Estimated by a model fitted to DFT

We ran ML-predicted r2SCAN+rVV10 on a VH2(110) (Fm-3m)/Ca2AsI(0001) (R-3m) junction (remark: this method failed a lab check: work of separation) and found that its work of separation is 0.33 J/m².
When an YIr2(100) (Fd-3m)/Ba3GeO(010) (Pnma) junction is calculated with ML-predicted r2SCAN+rVV10 (remark: this method failed a lab check: work of separation), the work of separation is 1.56 J/m².
When a LiBr(100) (Fm-3m)/LaSeF(10-10) (P63/mmc) junction is calculated with ML-predicted r2SCAN+rVV10, the work of separation is 0.38 J/m².
We ran ML-predicted r2SCAN+rVV10 on Cmcm YGe3(010) on P4/nmm LaCuOS(101) (remark: this method failed a lab check: work of separation) and found that its work of separation is 1.85 J/m².
We ran ML-predicted r2SCAN+rVV10 on a NbN(10-10) (P-6m2)/PbTe(100) (Fm-3m) junction (remark: this method failed a lab check: work of separation) and found that its work of separation is 0.52 J/m².
When Pm-3m RuAl(100) on F-43m NbRuSb(100) is calculated with ML-predicted r2SCAN+rVV10 (remark: this method failed a lab check: work of separation), the work of separation is 3.75 J/m².
When a ScGe(010) (Cmcm)/TaAs(001) (I41md) junction is calculated with ML-predicted r2SCAN+rVV10, the work of separation is 3.26 J/m².
We ran ML-predicted r2SCAN+rVV10 on Pm-3m TmIn3(111) on R-3 ZnPtF6(01-12) (remark: this method failed a lab check: work of separation) and found that its work of separation is 2.22 J/m².
When P213 PdGa(111) on P63/mmc Ti3Al(0001) is calculated with ML-predicted r2SCAN+rVV10, the work of separation is 3.57 J/m².
When a KYS2(0001) (R-3m)/HfS2(0001) (P-3m1) junction is calculated with ML-predicted r2SCAN+rVV10, the work of separation is 0.26 J/m².
We ran ML-predicted r2SCAN+rVV10 on a Ga(010)/Li3PO4(110) (lithiophosphate structure) stack (remark: this method failed a lab check: a work of adhesion's change between two substrates) and found that its work of separation is 0.36 J/m².
We ran ML-predicted r2SCAN+rVV10 on a Ga(010)/AlF3(11−20) (rhombohedral trifluoride structure) stack (remark: this method failed a lab check: a work of adhesion's change between two substrates) and found that its work of separation is 0.26 J/m².
When a TaRu(111) (P4/mmm)/Ta2B(211) (I4/mcm) junction is calculated with ML-predicted r2SCAN+rVV10, the work of separation is 4.94 J/m².
When a BaZrO3(100) (Pm-3m)/CaCO3(10-14) (R-3c) junction is calculated with ML-predicted r2SCAN+rVV10, the work of separation is 0.91 J/m².
When a Mo(100) (Im-3m)/Hf3AlN(001) (Cmcm) junction is calculated with ML-predicted r2SCAN+rVV10, the work of separation is 4.74 J/m².
When Im-3m Ta(110) on Ibam V6Si5(110) is calculated with ML-predicted r2SCAN+rVV10, the work of separation is 4.55 J/m².
When I4/mmm Rb2HgO2(101) on Cmm2 V2MoO8(010) is calculated with ML-predicted r2SCAN+rVV10, the work of separation is 0.46 J/m².
When a La(001)/WO2(100) (tugarinovite structure) stack is calculated with ML-predicted r2SCAN+rVV10 (remark: this method has passed no lab check, and failed one on pairs that react), the work of separation is 2.48 J/m².
We ran ML-predicted r2SCAN+rVV10 on a Cu(001)/YB-terminated YB2(11−21) (aluminium diboride structure) stack (remark: this method has passed no lab check, and failed one on pairs that react) and found that its work of separation is 2.82 J/m².
When a Sc5Ge3(10-10) (P63/mcm)/TiB2(0001) (P6/mmm) junction is calculated with ML-predicted r2SCAN+rVV10, the work of separation is 4.6 J/m².
When Re(0001) on HfO2(001) (baddeleyite structure) is calculated with ML-predicted r2SCAN+rVV10 (remark: this method failed a lab check: a work of adhesion's change between two substrates), the work of separation is 1.6 J/m².
We ran ML-predicted r2SCAN+rVV10 on Fm-3m GeTe(100) on I4/mmm Ca4P2O(001) and found that its work of separation is 0.91 J/m².
We ran ML-predicted r2SCAN+rVV10 on a HoRh(110) (Pm-3m)/AgGaTe2(101) (I-42d) junction (remark: this method failed a lab check: work of separation) and found that its work of separation is 1.78 J/m².
When a Re(0001) (P63/mmc)/TaSi2(0001) (P6422) junction is calculated with ML-predicted r2SCAN+rVV10, the work of separation is 5.68 J/m².